Ba4AsTe2Br (space group I4/mmm, #139) was studied in ML-hybrid DFT (HSE06), where its ε_∞ equals 5.50.